According to ML-HSE06 + SOC, the interface of AlxGa1−xN (x = 0.625) with In0.125Al0.4375Ga0.4375N on a (0001) ZnO substrate (remark: this method failed a lab check) has an electron barrier from the first layer into the second of -0.6 eV.
At the ML-r²SCAN level, Mn in Cu at 800 K shows a free energy of segregation to grain boundaries of -0.2 eV.
At the ML-r²SCAN level, rhodium dissolved at low concentration in β-W shows a heat of solution from its element of 0.0 eV.
According to ML-r²SCAN, melt-quenched amorphous tantalum silicon hafnium oxide (Ta0.84Si0.09Hf0.07O2.42) (remark: a learned potential made the glass) has a static dielectric constant of 17.
According to ML-r2SCAN with HSE06 band edges, ScIr on F-terminated diamond(110) (remark: this method failed a lab check) has an electron barrier of 1.2 eV.
At the ML-r²SCAN level, Ti2PdSb (space group P4/mmm, #123) (remark: without LO-TO splitting) shows a top optical phonon of 251 cm-1.
At the ML-HSE06 level, YGaO3 (space group R-3c, #167) shows an electronic permittivity of 4.0.
According to ML-r²SCAN, PdFe2Ti10 (space group Cmcm) has an energy of formation of -0.1 eV/atom.
At the ML-r2SCAN+rVV10 level, Pbcn MgNb2O6(010) on P42/mnm SnO2(100) (remark: this method failed a lab check) shows a work of separation of 1.4 J/m².
At the ML-r²SCAN level, the (110) facet of La3CoGa2 (space group P4/mmm, #123) shows a surface energy of 0.9 J/m2.
At the ML-HSE06 level, Cs4HBr3 (space group Cmmm) shows a predicted band gap of 4.2 eV.
According to ML-r²SCAN, the amorphous HfO2/largely disordered Ti3Ni interface, with 2 interfacial O atoms per nm² (remark: a learned potential made the glass) has a unrelaxed work of separation of 4.2 J/m².
At the ML-r2SCAN+rVV10 level, P63/mmc Nb4AlC3(0001) on Pbcn BiVO4(010) (remark: this method failed a lab check) shows a work of separation of 2.6 J/m².
According to ML-r²SCAN, Ni5Pt4Cu4 (space group P321) has a predicted band gap of 0.0 eV.
According to ML-r²SCAN, an amorphous SiO2/HfO2 gate stack with 75% Ge–25% Eu oxide dipole layer (remark: a learned potential made the glass; this method failed a lab check; the HfO2 is largely crystalline) has a threshold shift of -0.18 V.
According to ML-r2SCAN+rVV10, Cs4LiScNbCl12 (space group P-1, #2) (remark: without LO-TO splitting) has a top optical phonon of 363 cm-1.
At the ML-r²SCAN level, BaZn3O4 (space group P21/m, #11) shows a bulk modulus of 96 GPa.
At the ML-HSE06 level, Rh on Se's site in RhPSe4 (space group P-1) (remark: further charges may be stable) shows a transition level above valence band (0/-1) of 1.1 eV.
At the ML-r²SCAN level, the (0001) facet of Sr3GaN3 (space group P63/m, #176) shows an ionization energy of 3.7 eV.
At the ML-r2SCAN+rVV10 with HSE06 band edges level, the Zr (10-11)/CoAl2O4 (110) interface (remark: this method failed a lab check) shows an electron barrier of 2.3 eV.
According to ML-r²SCAN, AlY on amorphous Al2O3 with 2 O/nm² between them (remark: a learned potential made the glass) has a unrelaxed work of separation of 2.8 J/m².
At the ML-r2SCAN on a learned potential's paths level, Co migration by the vacancy mechanism in LaCo (space group Cmcm) (path: the easiest) shows a migration barrier of 1.1 eV.
At the ML-r2SCAN+rVV10 level, Rb4SiS4 (space group P42/nmc, #137) shows a mean lattice thermal conductivity with one isotope of each element at 300 K by the Boltzmann equation in r2SCAN of 0.8 W/(m K).
According to ML-r2SCAN+rVV10, amorphous Ba50Al50 oxide (remark: a learned potential made the glass) has a formation energy of -3.2 eV/atom.
At the ML-r2SCAN+rVV10 level, a neutral S vacancy (V_S) in HgS (space group P4122, #91) (S-rich) shows a defect formation energy of 1.2 eV.
At the ML-r²SCAN level, magnesium dissolved at low concentration in bcc Cr shows a heat of solution from its element of 1.3 eV.
At the ML-r2SCAN+rVV10 level, TlICl4 (space group I4/mcm, #140) shows a mean electron mass of 0.7 m_e.
According to ML-r²SCAN, MgCu3ZnSi (space group R3m, #160) has a plasma frequency of 5.8 eV.
According to ML-r²SCAN, BaZrGe3O9 (space group P-6c2, #188) has an electronic permittivity by r2SCAN of 3.1.
At the ML-r²SCAN level, Ba5Ca12Pd8S3 (space group Amm2, #38) shows a plasma frequency of 1.6 eV.
At the ML-r2SCAN, averaged at 300 K, over all directions level, Ba2PtHfO6 (space group Fm-3m, #225) shows a mean hole mass of 2.5 mₑ.
According to ML-r2SCAN on a learned potential's paths, As vacancy hopping in ScAs2 (space group Cmcm, #63) (path: the easiest) has a migration barrier of 0.4 eV.